Compound & Space group & Functional & Debye temperature [K] \\
\hline
tetragonal AgSc & P4/nmm, no. 129 & ML-r²SCAN & 302 \\